Surrogate-model predictions

A nearest-neighbor Nb(W)–Sn(W) pair in 2H-tungsten(IV) selenide was studied in estimated HSE06, where its E_bind for Nb(W)⁻ + Sn(W)⁻ -> (Nb(W)–Sn(W))²⁻ (energy cost of separating the pair) equals -0.5 eV.

A nearest-neighbor Na(Sn)–Te(O) pair in cassiterite (stannic oxide) was studied in ML-HSE06, where its E_bind for Na(Sn)⁻ + Te(O)²⁺ -> (Na(Sn)–Te(O))⁺ (energy cost of separating the pair) equals 4.74 eV.

Within ML-predicted HSE06, a nearest-neighbor Ti(Al)–Zr(Al) pair in theta-aluminium oxide is found to have an E_bind for neutral defects (energy cost of separating the pair) of 0.75 eV.

Within surrogate HSE06, a nearest-neighbor As(Zn)–C(Zn) pair in zinc(II) oxide is found to have an E_bind for As(Zn)⁺ + C(Zn)²⁺ -> (As(Zn)–C(Zn))³⁺ (energy cost of separating the pair) of 0.23 eV.

A nearest-neighbor Cl(As)–Sc(Ga) pair in gallium(III) arsenide was studied in ML-predicted HSE06, where its E_bind for Cl(As)⁰ + Sc(Ga)⁰ -> (Cl(As)–Sc(Ga))⁰ (energy cost of separating the pair) equals 0.54 eV.

A nearest-neighbor Si(Zn)–Zr(Zn) pair in indium gallium zinc oxide (P2/m) (ordered arrangement of the alloy atoms) was studied in ML-predicted HSE06, where its E_bind for Si(Zn)²⁺ + Zr(Zn)²⁺ -> (Si(Zn)–Zr(Zn))⁴⁺ (energy cost of separating the pair) equals -0.96 eV.

Within surrogate HSE06, Hf on Ca's site next to Zr on Ca's site in CaF2 (Fm-3m) is found to have an E_bind for neutral defects (energy cost of separating the pair) of 0.67 eV.

Within estimated HSE06, Se on Ge's site next to Sn on Ge's site in diamond-cubic Ge (Fd-3m) is found to have an E_bind for Se(Ge)²⁺ + Sn(Ge)⁰ -> (Se(Ge)–Sn(Ge))²⁺ (energy cost of separating the pair) of 0.19 eV.

A nearest-neighbor Sc(Ga)–Nᵢ pair in β-gallia (C2/m) was studied in surrogate HSE06, where its E_bind for Sc(Ga)⁰ + Nᵢ⁰ -> (Sc(Ga)–Nᵢ)⁰ (energy cost of separating the pair) equals 0.2 eV.

A nearest-neighbor S(O)–Si(Zr) pair in monoclinic zirconium oxide was studied in ML-estimated HSE06, where its E_bind for S(O)⁶⁺ + Si(Zr)⁰ -> (S(O)–Si(Zr))⁶⁺ (energy cost of separating the pair) equals 2.3 eV.

A nearest-neighbor Cd(Si)–Oᵢ pair in α-quartz silicon dioxide (P3₂21) was studied in surrogate HSE06, where its E_bind for Cd(Si)²⁻ + Oᵢ²⁻ -> (Cd(Si)–Oᵢ)⁴⁻ (energy cost of separating the pair) equals -2.13 eV.

Within ML-predicted HSE06, a nearest-neighbor Clᵢ–Kᵢ pair in c-boron monoarsenide is found to have an E_bind for Fermi energy at mid-gap (energy cost of separating the pair) of 0.73 eV.

Within ML-predicted HSE06, a nearest-neighbor Se(O)–Nᵢ pair in monoclinic hafnium dioxide (P2₁/c) is found to have an E_bind for Se(O)²⁺ + Nᵢ⁺ -> (Se(O)–Nᵢ)³⁺ (energy cost of separating the pair) of 0.64 eV.

Within ML-HSE06, a nearest-neighbor O(N)–Gaᵢ pair in gallium(III) nitride is found to have an E_bind for O(N)⁺ + Gaᵢ⁺ + 2 e⁻ -> (O(N)–Gaᵢ)⁰ (energy cost of separating the pair) of 0.82 eV.

A nearest-neighbor As(Si)–O(Si) pair in elemental silicon was studied in surrogate HSE06, where its E_bind for As(Si)⁺ + O(Si)⁻ + e⁻ -> (As(Si)–O(Si))⁻ (energy cost of separating the pair) equals 1.76 eV.

A nearest-neighbor Li(Sc)–Lu(Sc) pair in cubic scandium(III) oxide was studied in ML-estimated HSE06, where its E_bind for Li(Sc)⁺ + Lu(Sc)⁰ -> (Li(Sc)–Lu(Sc))⁺ (energy cost of separating the pair) equals 0.37 eV.

Within surrogate HSE06, a nearest-neighbor Ag(Si)–Cu(Zr) pair in zircon-type ZrSiO₄ is found to have an E_bind for Ag(Si)²⁻ + Cu(Zr)²⁻ -> (Ag(Si)–Cu(Zr))⁴⁻ (energy cost of separating the pair) of -0.17 eV.

Within ML-predicted HSE06, a nearest-neighbor As(Mg)–V(Mg) pair in magnesia is found to have an E_bind for Fermi energy at mid-gap (energy cost of separating the pair) of 1.23 eV.

Within ML-HSE06, C on O's site next to Na on Be's site in wurtzite BeO (P63mc) is found to have an E_bind for C(O)³⁺ + Na(Be)⁻ -> (C(O)–Na(Be))²⁺ (energy cost of separating the pair) of 4.1 eV.

Within surrogate HSE06, a nearest-neighbor As(N)–Ba(B) pair in h-boron nitride is found to have an E_bind for As(N)⁺ + Ba(B)⁺ -> (As(N)–Ba(B))²⁺ (energy cost of separating the pair) of 2.54 eV.

A nearest-neighbor Ti(Si)–Beᵢ pair in 4H-carborundum was studied in surrogate HSE06, where its E_bind for Ti(Si)⁻ + Beᵢ⁰ -> (Ti(Si)–Beᵢ)⁻ (energy cost of separating the pair) equals 0.97 eV.

A nearest-neighbor Si(N)–V(Al) pair in aluminium nitride was studied in estimated HSE06, where its E_bind for Si(N)²⁺ + V(Al)⁺ -> (Si(N)–V(Al))³⁺ (energy cost of separating the pair) equals 7.51 eV.

A nearest-neighbor Br(O)–Niᵢ pair in hexagonal lanthanum(III) oxide (P3̄m1) was studied in estimated HSE06, where its E_bind for Br(O)⁺ + Niᵢ⁰ -> (Br(O)–Niᵢ)⁺ (energy cost of separating the pair) equals 0.34 eV.

A nearest-neighbor O(Hf)–Naᵢ pair in zircon-type hafnium orthosilicate was studied in ML-HSE06, where its E_bind for O(Hf)⁺ + Naᵢ⁺ -> (O(Hf)–Naᵢ)²⁺ (energy cost of separating the pair) equals 1.03 eV.

A nearest-neighbor Li(Ga)–Ti(Ga) pair in gallium(III) phosphide was studied in ML-HSE06, where its E_bind for Fermi energy at the valence band edge (energy cost of separating the pair) equals 0.42 eV.

Within ML-HSE06, a nearest-neighbor Ge(Hf)–V(Hf) pair in ordered Hf₀.₅Zr₀.₅O₂ (Pc) (ordered arrangement of the alloy atoms) is found to have an E_bind for Ge(Hf)⁰ + V(Hf)⁻ -> (Ge(Hf)–V(Hf))⁻ (energy cost of separating the pair) of 0.64 eV.

Within surrogate HSE06, a nearest-neighbor Be(La)–Na(Al) pair in rhombohedral perovskite lanthanum aluminum oxide is found to have an E_bind for Be(La)⁺ + Na(Al)²⁺ -> (Be(La)–Na(Al))³⁺ (energy cost of separating the pair) of 1.46 eV.

A nearest-neighbor Ni(Ge)–S(O) pair in α-quartz germanium oxide (P3₁21) was studied in surrogate HSE06, where its E_bind for Ni(Ge)⁰ + S(O)⁺ -> (Ni(Ge)–S(O))⁺ (energy cost of separating the pair) equals 2.69 eV.

A nearest-neighbor Mg(In)–Oᵢ pair in indium(III) phosphide was studied in ML-predicted HSE06, where its E_bind for Fermi energy at mid-gap (energy cost of separating the pair) equals 0.32 eV.

F on O's site next to Mg on Cu's site in Cu2O (Pn-3m) was studied in estimated HSE06, where its E_bind for F(O)⁻ + Mg(Cu)⁺ -> (F(O)–Mg(Cu))⁰ (energy cost of separating the pair) equals 1.2 eV.

A nearest-neighbor C(Si)–Pt(Ge) pair in zinc-blende Si₀.₅Ge₀.₅ (F4̄3m) (ordered arrangement of the alloy atoms) was studied in ML-estimated HSE06, where its E_bind for neutral defects (energy cost of separating the pair) equals 0.51 eV.